ML-DFT-r2SCAN gives the interface between Ru3Sr and ZrO2, interfacial oxygen 4.5 nm⁻² (remark: a learned potential made the glass; this method failed a lab check) a metal gate effective work function of 3.7 eV.